Estimates, from a fitted model

Columns: ML-estimated coefficient of thermal expansion [10⁻⁶/K]; ML-estimated highest phonon frequency [cm⁻¹]; ML-estimated volume per atom [Å³]
C2/c KGaTi2O6 | 8.4 870 12.7
CaWS4 | 14.4 480 24
Hf3O8Zr | 6.7 780 11.5
Zr5Sn | 9.0 220 23
NbCoF | 11.0 400 12.7
AuMn4Fe8 | 13.5 300 13.0
AlCo6SiC4 | 9.9 820 9.6
GaCl3O9 | 36.1 1100 14.5
Ge3(YO3)4 | 4.9 850 13.7
Sm0.05Y0.95 | 9.8 150 33
Ta0.75Nb0.25N0.927 | 5.5 640 10.8
Fe6Ge2Nd | 12.7 310 14.4
CaSF6 | 25.1 730 15.3
Mo0.1V0.9 | 8.7 290 14.0
PrCuGe2 | 14.6 230 19.4
Cl2O5 | 45.6 1200 15.9
Mn2Te3S8 | 19.4 380 24
Sr3V4NiO14 | 10.6 960 13.6
SrCu2B4As2O14 | 8.1 1300 11.1
RbYW4O14 | 9.6 1000 14.0
Os0.96Ru0.04 | 5.1 230 14.0
Ga3ErO6 | 7.2 780 11.4
Sc0.9Yb0.1NdO3 | 8.3 670 13.0
Zn2Te2O7 | 9.1 780 12.4